# A fitted model's guesses for materials that may not exist (not simulated directly)

compound & symmetry & case & functional & remark & result \\
\hline
Ag$_{10}$Au$_6$LaMg$_4$Pd$_2$ & R$\bar{3}$ & - & ML-r2SCAN & - & plasma frequency 4.58 eV \\
YGe/AlN(000$\bar{1}$) Schottky contact & - & - & ML-r²SCAN with HSE06 band edges & this method failed a lab check & electron Schottky barrier 2.57 eV \\
FeIr$_4$Ru & Pmmm & (011) slab & ML-r²SCAN+rVV10 & - & work function Φ 5.02 eV \\
Sr4Ca11ThCu3Sn4 & P4/mmm & - & ML-r2SCAN & - & bulk elastic modulus 31.0 GPa \\
Al$_7$As$_{15}$Ge$_{28}$Se$_{18}$Te$_{32}$ glass & - & - & ML-HSE06 & a learned potential made the glass & estimated E$_{gap}$ (excl. tail states) 1.55 eV \\
Al$_2$O$_6$RuV & P$\bar{1}$ & (1$\bar{1}$1) slab & ML-r²SCAN+U & - & IP 4.93 eV \\
Fe3PdPt2 & P4/mmm & - & ML-r2SCAN & - & bulk resistivity at room temperature 5.3 μΩ-cm \\
AgCuHO$_5$Se & P2$_1$/m & - & ML-r²SCAN and HSE06 & - & high-frequency relative permittivity 3.58 \\
KH2PO4 & P21/c & - & ML-r2SCAN & - & E$_{form}$ -1.95 eV atom⁻¹ \\
S$_6$Se$_2$Zn$_2$ & C2/m & - & ML-r²SCAN and r²SCAN+rVV10 & - & ε$_s$ 12.6 \\
Li$_3$S$_2$Si$_3$ & P$\bar{3}$m1 & - & ML-r²SCAN+rVV10 & - & estimated E$_g$ 0.62 eV \\
O$_7$P$_2$V & C2 & - & ML-r²SCAN+U & - & m$_h$* 10.1 m_e \\